Provenance: each value below was estimated by a machine-learned model emulating the named method, and none was calculated or measured. Some random noise has been added.

For a system consisting of the first-neighbour pair formed by a single N atom replacing Si and substitutional Ta on the Ge site in SiGe, ordered as zinc blende (the real alloy is random), the ML-predicted HSE06 pairing energy (isolated neutral defects minus neutral pair, positive if bound) is about 2.5 eV.
The ML-predicted HSE06 value of the interstitial trapping energy for the dopant-decorated vacancy Se4V in germanium with interstitial Nb attached (remark: all defects neutral) is 1.6 eV.
For the incremental binding energy (separate cluster and interstitial minus the combined complex, all neutral) for an extra vanadium atom between lattice sites trapped by a vacancy whose nearest neighbours include three Se in germanium, the ML-predicted HSE06 value is about 1.53 eV.
According to ML-predicted HSE06, the pair binding energy (neutral charge states, negative if unbound) for the Pd interstitial directly beside substitutional Hf on the Si site in silicon equals 0.8 eV.
For a dopant-vacancy complex of composition Ge2P2V in silicon (remark: all defects neutral), we find the ML-predicted HSE06 cumulative binding energy to be 4.33 eV.
The table lists the ML-predicted HSE06 interstitial trapping energy for one Fe atom in an interstitial position bound to the vacancy-dopant cluster P2V in silicon (remark: all defects neutral) as 3.5 eV.
Going by ML-predicted HSE06, the total binding energy (energy released on assembling the neutral cluster from isolated neutral defects) for a vacancy decorated with three Bi and one Mg on adjacent substitutional sites in germanium should be 6.3 eV.
For the W_Ge substitutional defect and a monovacancy in adjacent positions in the germanium lattice, the ML-predicted HSE06 pair binding energy (energy of the isolated neutral defects minus that of the neutral pair) is about 1.9 eV.
For the neutral-pair binding energy (positive when the pair is more stable than its separate neutral parts) of a single Pd interstitial and a single Mn atom replacing Si in adjacent positions in the SiGe, ordered as zinc blende (the real alloy is random) lattice, ML-predicted HSE06 yields about 1.5 eV.
Using ML-predicted HSE06, we find that the incremental interstitial binding energy for an interstitial Na atom trapped by the dopant-decorated vacancy B4V in silicon (remark: all defects neutral) is 3.89 eV.
Within the ML-predicted HSE06 approximation, the interstitial trapping energy for the B_i defect held at the dopant-decorated vacancy Si4V in germanium (remark: all defects neutral) takes the value 6.1 eV.
The ML-predicted HSE06 neutral-state binding energy for the 1NN complex of Y on a host lattice site with substitutional Ni in Si (Fd-3m) is 2.04 eV.
For a system consisting of an interstitial S atom next to La at a site normally held by Si in Si, the ML-predicted HSE06 pairing energy (isolated neutral defects minus neutral pair, positive if bound) is 2.13 eV.
If ML-predicted HSE06 is used for substitutional Ag on the Si site and F occupying one Ge site side by side in SiGe, ordered as zinc blende (the real alloy is random), the resulting pair binding energy (energy of the isolated neutral defects minus that of the neutral pair) is 2.8 eV.
ML-predicted HSE06 predicts the binding energy for vanadium occupying one Si site directly beside a substitutional Ni atom in Si (remark: all defects neutral) to be 1.99 eV.
Note that the ML-predicted HSE06 binding energy of the added interstitial for the Be2V complex in silicon with one Cl atom in an interstitial position attached (remark: all defects neutral) is 5.1 eV.
In ML-predicted HSE06, the incremental binding energy (separate cluster and interstitial minus the combined complex, all neutral) associated with silicon containing an interstitial Cu atom attached to a vacancy decorated with three P on adjacent substitutional sites is 4.07 eV.
Applied to B at a site normally held by Si in the first coordination shell of Nb at a site normally held by Ge in SiGe (F-43m) (remark: all defects neutral), ML-predicted HSE06 gives the pairwise binding energy as 1.55 eV.
